# Estimates from a network trained on simulations for known or invented materials (not first-principles results)

Compound	Theory	Remark	Formation energy [eV/atom]
amorphous silicon-arsenic-selenium (14 at.% Si, 24 at.% As and 62 at.% Se)	ML-r2SCAN+D3	a learned potential made the glass	-0.2
amorphous gallium-germanium-selenium-sulfur (9 at.% Ga, 16 at.% Ge, 8 at.% Se and 67 at.% S)	ML-r2SCAN+D3	a learned potential made the glass	-0.2
amorphous arsenic-antimony-selenium (6 at.% As, 4 at.% Sb and 90 at.% Se)	ML-r2SCAN+D3	a learned potential made the glass	0.1
amorphous Te4S	ML-r2SCAN+D3	a learned potential made the glass	0.1
amorphous Si34.8Sc2.6O40.7N21.9	ML-r²SCAN	a learned potential made the glass	-2.2
amorphous germanium-antimony-selenium (26 at.% Ge, 14 at.% Sb and 60 at.% Se)	ML-r2SCAN+D3	a learned potential made the glass	-0.2
amorphous arsenic-antimony-selenium (26 at.% As, 9 at.% Sb and 65 at.% Se)	ML-r2SCAN+D3	a learned potential made the glass	0.0
amorphous Mg-Al-Ta-Si-O (cation ratio Mg:Al:Ta:Si = 41:30:19:10)	ML-r²SCAN	a learned potential made the glass	-3.0